These calculated values have been blurred a little, so none is exact.

For the vacancy formation energy of V_Ir-mediated Si_Ir diffusion in iridium, approximate r2SCAN yields about 2.19 eV.
As for V_W-mediated Re_W diffusion in wolfram (remark: The final single points moved r2SCAN's barrier by +0.27 eV, so it depends on the k-points, or on which electronic state a run finds), the vacancy formation energy with approximate r2SCAN comes out at 3.47 eV.
For reference, the approximate r2SCAN vacancy formation energy for V_Ta-mediated Ge_Ta diffusion in bcc elemental tantalum is 3.0 eV.
In approximate r2SCAN, the vacancy formation energy associated with Cu migration by the vacancy mechanism in Mo (Im-3m, bcc, on Mo's site, paired with a vacancy of Mo) is about 2.76 eV.
Based on approximate r2SCAN, the vacancy formation energy for V_Ru-mediated Zr_Ru diffusion in elemental ruthenium is estimated at 2.96 eV.
In approximate r2SCAN, the vacancy formation energy associated with V_Ti-mediated Mg_Ti diffusion in hcp titanium is about 2.2 eV.
In this work, the vacancy formation energy for V_W-mediated Mn_W diffusion in wolfram at the approximate r2SCAN level is about 3.56 eV.
When V_W-mediated Re_W diffusion in wolfram (remark: The final single points moved r2SCAN's barrier by +0.27 eV, so it depends on the k-points, or on which electronic state a run finds) is treated with approximate r2SCAN, the vacancy formation energy is about 3.5 eV.
Within approximate r2SCAN, the vacancy formation energy for Zn migration by the vacancy mechanism in Ni (Fm-3m, fcc, on Ni's site, paired with a vacancy of Ni) comes to 1.45 eV.
Approximate r2SCAN vacancy formation energy for V_Ag-mediated Ta_Ag diffusion in metallic silver (remark: The lowest form has the vacancy as far from the guest as the definition allows, so they may repel, and be kept together only by the definition): about 0.55 eV.
Within the approximate r2SCAN approximation, the vacancy formation energy for Si migration by the vacancy mechanism in W (Im-3m, bcc, on W's site, paired with a vacancy of W) takes the value about 4.04 eV.
The short answer is that the approximate r2SCAN vacancy formation energy for Al migration by the vacancy mechanism in Ni (Fm-3m, fcc, on Ni's site, paired with a vacancy of Ni) is 1.2 eV.
For V_Ta-mediated Re_Ta diffusion in bcc elemental tantalum, the approximate r2SCAN vacancy formation energy is 2.6 eV.
With exchange and correlation described by approximate r2SCAN, the vacancy formation energy for V_Ni-mediated Ga_Ni diffusion in nickel is 1.50 eV.
The vacancy formation energy that approximate r2SCAN assigns to V_Nb-mediated Ag_Nb diffusion in columbium is about 2.6 eV.
In the approximate r2SCAN description of V_Nb-mediated Pd_Nb diffusion in columbium, the vacancy formation energy is about 2.91 eV.
The table lists the approximate r2SCAN vacancy formation energy for Mn migration by the vacancy mechanism in Mo (Im-3m, bcc, on Mo's site, paired with a vacancy of Mo) as 3.13 eV.
System: Au migration by the vacancy mechanism in Rh (Fm-3m, fcc, on Rh's site, paired with a vacancy of Rh); functional: approximate r2SCAN; vacancy formation energy: 1.9 eV.
